Rough figures, taken from calculations and perturbed at random.

The value we adopt for the approximate r2SCAN E(+1/0) - E_VBM of fluorine on the carbon site next to antisite silicon on the carbon sublattice (F_{C}–Si_{C}) in 4H-SiC is about 2.12 eV.
Result for Ca on Al's site next to a vacancy of O in alpha-Al2O3 (R-3c) (remark: at or just beyond a band edge in HSE06), approximate HSE06 level, E(-1/-2) - E_VBM: about 8.5 eV.
Our approximate r2SCAN estimate of the E(+4/+2) - E_VBM for nitrogen on the oxygen site (N_{O}) in C-type Y₂O₃ is about 0.15 eV.
Q: What is the approximate HSE06 E(+1/-1) - E_VBM for Sn on In's site next to a vacancy of Ga in InGaZnO4 (P2/m, an ordered alloy) (remark: the host may rearrange around Sn_In–v_Ga(+1))? A: about 1.06 eV.
We report the approximate HSE06 E(0/-1) - E_VBM for Be on Al's site next to a vacancy of As in zinc-blende AlAs (F-43m) as about 1.3 eV.
Result for O vacancy in alpha-quartz GeO2 (P3121), approximate r2SCAN level, E(+2/0) - E_VBM: 1.34 eV.
Based on approximate r2SCAN, the E(-1/-2) - E_VBM for aluminum on the silicon site next to yttrium on the hafnium site (Al_{Si}–Y_{Hf}) in hafnon (HfSiO₄) is estimated at about 0.51 eV.
With exchange and correlation described by approximate PBE0, the E(+2/+1) - E_VBM for aluminum on the hafnium site next to an oxygen vacancy (Al_{Hf}–V_{O}) in ordered Hf₀.₅Zr₀.₅O₂ (Pc, no. 7, alloy with ordered site occupancy) is 0.91 eV.
At the approximate r2SCAN level, the E(0/-2) - E_VBM for indium on the hafnium site next to yttrium on the hafnium site (In_{Hf}–Y_{Hf}) in m-HfO₂ (remark: the host may rearrange around In_Hf–Y_Hf(0)) is 0.2 eV.
When carbon on the oxygen site next to an interstitial copper atom (C_{O}–Cuᵢ) in α-quartz SiO₂ is treated with approximate PBE0, the E(+1/0) - E_VBM is about 3.5 eV.
The approximate PBE0 value of the E(+1/0) - E_VBM for a zinc vacancy next to an interstitial hydrogen atom (V_{Zn}–Hᵢ) in ZnO is about 1.03 eV.
Approximate r2SCAN puts the E(+3/+1) - E_VBM for chlorine on the oxygen site next to hafnium on the zirconium site (Cl_{O}–Hf_{Zr}) in monoclinic ZrO₂ (remark: Cl_O–Hf_Zr(+3) has rearranged away from the named sites; the host may rearrange around Cl_O–Hf_Zr(+3)) at about 0.13 eV.
